According to ML-r²SCAN+rVV10 on a learned potential's paths, Ba diffusion via vacancies in Ba3Sr3As2P4 (space group P-62m) (ion charge: 2, path: the easiest) has an E_mig of 1.14 eV.
According to ML-HSE06 on a learned potential's paths, Ca diffusing interstitially in Ca2CoGe2O7 (space group P1) (ion charge: 2, path: the easiest) has an E_mig of 0.57 eV.
According to ML-r²SCAN on a learned potential's paths, Ag diffusing interstitially in AgZn2InSe4 (space group I-42m) (ion charge: 1, path: the easiest) has an E_mig of 0.19 eV.
According to ML-HSE06 on a learned potential's paths, Ga diffusion via vacancies in ordered GaAs0.875P0.125 (space group F-43m) (ion charge: 3, path: the easiest) has an E_mig of 2.13 eV.
According to ML-HSE06 on a learned potential's paths, Sb diffusion via vacancies in InSb3F18 (space group P-3c1) (ion charge: 2, path: the easiest) has an E_mig of 2.07 eV.
At the ML-r²SCAN on a learned potential's paths level, O diffusion via vacancies in BaTiO3 (space group Pm-3m) (ion charge: -2, path: the easiest) shows an E_mig of 0.62 eV.
At the ML-r²SCAN on a learned potential's paths level, Rh diffusing interstitially in RhSn4 (space group Ccce) (path: the easiest) shows an E_mig of 0.99 eV.
According to ML-HSE06 on a learned potential's paths, Mg diffusion via vacancies in MgS (space group F-43m) (ion charge: 2, path: the easiest) has an E_mig of 0.83 eV.
According to ML-r²SCAN+U on a learned potential's paths, O diffusion via vacancies in CoNiO3 (space group Pnma) (path: the easiest) has an E_mig of 1.38 eV.
According to ML-HSE06 on a learned potential's paths, Be diffusion via vacancies in BeSe (space group F-43m) (ion charge: 2, path: the easiest) has an E_mig of 1.65 eV.
According to ML-r²SCAN on a learned potential's paths, O diffusion via vacancies in GaO (space group Pnma) (path: the easiest) has an E_mig of 1.11 eV.
According to ML-r²SCAN on a learned potential's paths, O diffusion via vacancies in BiO(PO4) (space group P212121) (ion charge: 2, path: the easiest) has an E_mig of 0.79 eV.
At the ML-r²SCAN+U on a learned potential's paths level, P diffusion via vacancies in V3AsP2O15 (space group P2/m) (ion charge: 2, path: the easiest) shows an E_mig of 2.43 eV.
According to ML-r²SCAN on a learned potential's paths, As diffusion via vacancies in TlSrAsO4 (space group P212121) (ion charge: 2, path: the easiest) has an E_mig of 1.46 eV.
At the ML-r²SCAN on a learned potential's paths level, Mg migration by the vacancy mechanism in Mg8TeSe7 (space group F-43m) (charge: 2, path: the easiest) shows an E_mig of 0.82 eV.
According to ML-r²SCAN on a learned potential's paths, Bi diffusing interstitially in Lu5Pd2Bi (space group I4/mcm) (path: the easiest) has an E_mig of 0.82 eV.
According to ML-r²SCAN on a learned potential's paths, La diffusion via vacancies in LaCoS3 (space group Pnma) (ion charge: 2, path: the easiest) has an E_mig of 2.15 eV.
According to ML-r²SCAN on a learned potential's paths, O diffusion via vacancies in SrIrO3 (space group Cmcm) (path: the easiest) has an E_mig of 2.37 eV.
According to ML-r²SCAN on a learned potential's paths, Pt migration by the vacancy mechanism in ZrTi7Pt8 (space group Fm-3m) (path: the easiest) has an E_mig of 1.43 eV.
According to ML-HSE06 on a learned potential's paths, O diffusion via vacancies in bixbyite-type Fe2O3 (ion charge: -2, path: the easiest) has an E_mig of 0.96 eV.
According to ML-r²SCAN on a learned potential's paths, N diffusion via vacancies in Cr3RhN (space group Pm-3m) (path: the easiest) has an E_mig of 2.84 eV.
According to ML-HSE06 on a learned potential's paths, Li migration by the interstitial mechanism in SrDyLiTe3 (space group Cmcm) (charge: 1, path: the easiest) has an E_mig of 0.51 eV.
According to ML-r²SCAN on a learned potential's paths, Ti diffusing interstitially in Pb3TiO6 (space group Cc) (ion charge: 4, path: the easiest) has an E_mig of 1.51 eV.
At the ML-HSE06 on a learned potential's paths level, Cd diffusion via vacancies in Li6PbCd2O6 (space group R-3) (ion charge: 3, path: the easiest) shows an E_mig of 1.38 eV.